Predictions of a model fitted to DFT for materials that may not exist (not calculations):

| crystal | symmetry | case | method | remark | result |
|---|---|---|---|---|---|
| orthorhombic Li2CrSO7 | #62 | (001)-oriented surface | ML-r²SCAN+rVV10 | - | ionization potential (IP) 7.86 eV |
| orthorhombic KZnAl2P3 | #40 | (001)-oriented surface, from the bulk band edges | ML-r2SCAN meta-GGA | - | ionization potential (IP) 2.10 eV |
| monoclinic CaBiO(PO4) | #12 | substitutional N impurity at the O site (N_O), in the growth that favours it most | ML-r²SCAN with HSE06 band edges | further charges may be stable | defect formation energy with EF halfway between the VBM and CBM 2.54 eV |
| BaSrFe4O7 | Cc | - | ML-r²SCAN+U and HSE06 | - | ε(0) 16.6 |
| gold (110)–1L-ZrS3 interface | - | - | ML-r²SCAN+rVV10 | - | unrelaxed work of adhesion 0.71 J/m2 |
| tetragonal HfGa2Ge | #139 | - | ML-r2SCAN meta-GGA | - | predicted bandgap energy 0.00 eV |
| tetragonal NiRhCu4 | #123 | - | ML-HSE06 hybrid DFT | - | predicted bandgap energy 0.00 eV |
| orthorhombic CrRh6Ti5 | #65 | - | ML-r2SCAN meta-GGA | - | incompressibility 206 GPa |